Provenance: each value below was estimated by a machine-learned model emulating the named method, and none was calculated or measured. Some random noise has been added.

ML-predicted HSE06 pair binding energy (neutral pair from neutral constituents, positive if bound) for an oxygen–titanium divacancy in rutile TiO<sub>2</sub>: 4.91 eV.
The ML-predicted HSE06 functional places the incremental binding energy (separate cluster and interstitial minus the combined complex, all neutral) for the defect in germanium made by adding an extra molybdenum atom between lattice sites to the As4V complex at about 2.15 eV.
The predicted E_bind (neutral defects, > 0 is attractive) for the Bi–Ge complex (BiAs–GeB) in zinc-blende boron monoarsenide, using ML-predicted HSE06, is about -0.19 eV.
For the Sr-F pair (Sr(Be)–F(O)) in wurtzite beryllium monoxide, we find the ML-predicted HSE06 complex binding energy (isolated defects minus complex) for neutral defects to be 1.65 eV.
For the interfacial work of separation (both surfaces relaxed, impurity retained by the one that binds it more strongly) for the Au(111)/LaScO3(001) junction incorporating sulfur at 0.25 monolayer coverage (remark: this method failed a lab check: a work of adhesion's change between two substrates), the ML-predicted r2SCAN+rVV10 value is 0.8 J m-2.
Modelling a vacancy of Ca next to La on Ca's site in CaF2 (Fm-3m) with ML-predicted HSE06, one finds that the pair binding energy (positive if bound) for neutral pair from neutral constituents is 6.4 eV.
Within the ML-predicted HSE06 approximation, the E_bind (neutral pair from neutral constituents, > 0 is attractive) for a vacancy of S next to interstitial Al in 2H-WS2 (P63/mmc) takes the value 2.2 eV.
The binding energy (positive if they attract) (between neutral defects) obtained with ML-predicted HSE06 for the (Na_i + Fe_i) complex in gallium(III) antimonide-I is 1.4 eV.
Applied to an oxygen-site vacancy neighboring a copper interstitial in C-type yttrium oxide, ML-predicted HSE06 gives the binding energy (positive if they attract) (between neutral defects) as about 2.68 eV.
Within ML-predicted HSE06, the complex binding energy (positive if bound) for neutral pair from neutral constituents for the complex formed by a vanadium interstitial and substitutional O on the N site in 2H-aluminium nitride comes to 0.7 eV.
The ML-predicted r²SCAN functional places the interface segregation energy for the bismuth-on-Si substitution at the boundary between SiGe(001) and a film of Al0.9Mg0.1O1.45 (remark: an idealized interface; a learned potential made the glass) at -0.7 eV.
For one iron atom in an interstitial position located at the SiGe(110)/TaB2 boundary (remark: an idealized interface), ML-predicted r²SCAN gives the segregation energy (final minus initial energy as the dopant leaves the semiconductor interior for the best interface site) as -1.80 eV.
The interstitial detachment energy (cost of moving the added interstitial far from the cluster, all species neutral) for diamond cubic silicon (Fd-3m) containing one manganese atom in an interstitial position attached to a vacant site bordered by two Sb in substitutional positions, according to ML-predicted HSE06, is 2.6 eV.
The ML-predicted r²SCAN data give the interfacial segregation energy for YSi (CrB type) on Ge(110) with interstitial zinc at the interface (remark: an idealized interface) as -1.8 eV.
Method: ML-predicted r²SCAN; property: segregation energy (negative when the best interface site is more stable than a site inside the semiconductor); structure: a single nitrogen atom replacing Ge in the interfacial region of Pt2Ga3/Ge(001) (remark: an idealized interface); value: about -1.86 eV.
